{"compound": "Mo3S4 on ZnO(0001)", "method": "ML-r²SCAN with HSE06 band edges", "remark": "this method failed a lab check", "Φ_Bn [eV]": -0.5}
{"compound": "PdGa5/AlGaAs2 (110) Schottky junction", "method": "ML-r²SCAN with HSE06 band edges", "remark": "this method failed a lab check", "Φ_Bn [eV]": 1.1}
{"compound": "Pt3Pb on Ge(001)", "method": "ML-r²SCAN with HSE06 band edges", "remark": "this method failed a lab check", "Φ_Bn [eV]": 0.7}
{"compound": "YSe/AlN (000-1) Schottky junction", "method": "ML-r²SCAN with HSE06 band edges", "remark": "this method failed a lab check", "Φ_Bn [eV]": 2.0}
{"compound": "TiCu2Al/6H-SiC (000-1) Schottky junction", "method": "ML-r²SCAN with HSE06 band edges", "remark": "this method failed a lab check", "Φ_Bn [eV]": 1.4}
{"compound": "AuIn2 on β-Ga2O3(100)", "method": "ML-r²SCAN with HSE06 band edges", "remark": "this method failed a lab check", "Φ_Bn [eV]": 0.4}
{"compound": "CrB/GaAs (001) Schottky junction", "method": "ML-r²SCAN with HSE06 band edges", "remark": "this method failed a lab check", "Φ_Bn [eV]": 0.6}
{"compound": "Be/O-terminated diamond (110) Schottky junction", "method": "ML-r²SCAN with HSE06 band edges", "remark": "this method failed a lab check", "Φ_Bn [eV]": 2.7}
{"compound": "Zn/3C-SiC (001) Schottky junction", "method": "ML-r²SCAN with HSE06 band edges", "remark": "this method failed a lab check", "Φ_Bn [eV]": 0.4}
{"compound": "VPt on Ge(001)", "method": "ML-r²SCAN with HSE06 band edges", "remark": "this method failed a lab check", "Φ_Bn [eV]": 0.6}
{"compound": "YPd3/ZnO (10-10) Schottky junction", "method": "ML-r²SCAN with HSE06 band edges", "remark": "this method failed a lab check", "Φ_Bn [eV]": -0.2}
{"compound": "FeB4 on AlGaN2(10-10)", "method": "ML-r²SCAN with HSE06 band edges", "remark": "this method failed a lab check", "Φ_Bn [eV]": 1.6}
{"compound": "Hf2Au/InGaP2 (110) Schottky junction", "method": "ML-r²SCAN with HSE06 band edges", "remark": "this method failed a lab check", "Φ_Bn [eV]": 0.7}
{"compound": "YZn12/β-Ga2O3 (010) Schottky junction", "method": "ML-r²SCAN with HSE06 band edges", "remark": "this method failed a lab check", "Φ_Bn [eV]": 0.5}
{"compound": "TiB on AlGaN2(10-10)", "method": "ML-r²SCAN with HSE06 band edges", "remark": "this method failed a lab check", "Φ_Bn [eV]": 1.5}
{"compound": "Hf2Au/GaN (000-1) Schottky junction", "method": "ML-r²SCAN with HSE06 band edges", "remark": "this method failed a lab check", "Φ_Bn [eV]": 0.4}
{"compound": "Nb3Rh/AlGaN2 (000-1) Schottky junction", "method": "ML-r²SCAN with HSE06 band edges", "remark": "this method failed a lab check", "Φ_Bn [eV]": 1.7}
{"compound": "PdSn4/GaSb (001) Schottky junction", "method": "ML-r²SCAN with HSE06 band edges", "remark": "this method failed a lab check", "Φ_Bn [eV]": 0.4}
{"compound": "Hf2Cu/AlN (000-1) Schottky junction", "method": "ML-r²SCAN with HSE06 band edges", "remark": "this method failed a lab check", "Φ_Bn [eV]": 1.2}
{"compound": "Fe/β-Ga2O3 (001) Schottky junction", "method": "ML-r²SCAN with HSE06 band edges", "remark": "this method failed a lab check", "Φ_Bn [eV]": 0.6}
{"compound": "RhSn2 on AlGaSb2(110)", "method": "ML-r²SCAN with HSE06 band edges", "remark": "this method failed a lab check", "Φ_Bn [eV]": 0.5}
{"compound": "CuAl/AlGaN2 (10-10) Schottky junction", "method": "ML-r²SCAN with HSE06 band edges", "remark": "this method failed a lab check", "Φ_Bn [eV]": 1.8}
{"compound": "ErH2 on GaSb(110)", "method": "ML-r²SCAN with HSE06 band edges", "remark": "this method failed a lab check; 4f levels left out", "Φ_Bn [eV]": 0.2}
{"compound": "Pd3B on Ge(001)", "method": "ML-r²SCAN with HSE06 band edges", "remark": "this method failed a lab check", "Φ_Bn [eV]": 0.6}